# Output of a DFT surrogate for real and hypothetical materials (not first-principles results)

ML-r2SCAN run on LuSc2GaTe2O4 [P21/m] finished: static relative permittivity = 19
ML-r²SCAN0 run on Ni2V2O7 [Ccc2] finished: static relative permittivity = 9